Machine-learning estimates, not calculations

## monoclinic zirconia (space group P2$_{1}$/c), $\mathrm{P_{O}}$-$\mathrm{O_{i}}$ complex
estimated HSE results
remark: shallow levels aren't counted
transition level above valence band (+1/-1): 3.45 eV

## C (space group Fd-3m), Mg on C's site next to interstitial N
ML-predicted HSE results
remark: shallow levels aren't counted
transition level above valence band (0/-1): 2.85 eV

## HZO (space group Pc), $\mathrm{Mg_{Hf}}$-$\mathrm{H_{i}}$ complex, ordered mixed crystal
estimated HSE results
remark: shallow levels aren't counted
transition level above valence band (+1/-1): 0.94 eV

## alpha-alumina, $\mathrm{Nb_{Al}}$-$\mathrm{Te_{O}}$ complex
surrogate HSE results
binding energy (positive if they attract) (Nb_Al(+2) + Te_O(0) → Nb_Al–Te_O(+2)): 0.87 eV

## beta-silicon nitride, $\mathrm{P_{Si}}$-$\mathrm{C_{i}}$ complex
estimated HSE results
binding energy (positive if they attract) (between neutral defects): 2.82 eV

## indium phosphide, $\mathrm{I_{P}}$-$\mathrm{S_{P}}$ complex
surrogate HSE results
binding energy (positive if they attract) (between neutral defects): 0.03 eV

## alpha-quartz silica, $\mathrm{Na_{Si}}$-$\mathrm{Re_{Si}}$ complex
ML-predicted HSE results
remark: shallow levels aren't counted
transition level above valence band (-2/-3): 6.8 eV

## HfSiO4 (space group I41/amd), C on O's site next to Sn on Hf's site
ML-estimated HSE results
binding energy (positive if they attract) (C_O(+6) + Sn_Hf(0) → C_O–Sn_Hf(+6)): -0.32 eV

## gallium antimonide, $\mathrm{Y_{Ga}}$-$\mathrm{O_{i}}$ complex
ML-predicted HSE results
binding energy (positive if they attract) (Fermi level at the conduction band's bottom): 0.29 eV

## aluminum arsenide, $\mathrm{Cl_{As}}$-$\mathrm{Zn_{Al}}$ complex
estimated HSE results
binding energy (positive if they attract) (between neutral defects): 2.26 eV

## rhombohedral perovskite lanthanum aluminate, $\mathrm{Be_{La}}$-$\mathrm{Mo_{Al}}$ complex
estimated HSE results
binding energy (positive if they attract) (between neutral defects): 4.1 eV

## polar orthorhombic hafnium oxide (space group Pca2$_{1}$), $\mathrm{Lu_{Hf}}$-$\mathrm{Sr_{Hf}}$ complex
ML-HSE results
remark: shallow levels aren't counted
transition level above valence band (-1/-3): 1.45 eV